Properties predicted by machine learning for possibly hypothetical materials.

crystal; space group; functional; smallest eigenvalue of the unscreened plasma frequency tensor [eV]
Zn-Cu-Rh compound Zn6CuRh5; #65; ML-r2SCAN meta-GGA; 4.95